compound & symmetry & theory & m$_e$* [mₑ] \\
\hline
F$_2$Tl & P6$_3$mc & ML-r2SCAN meta-GGA & 0.80 \\
Na$_4$O$_7$P$_2$ & P6$_3$/mmc & ML-r2SCAN meta-GGA & 0.56 \\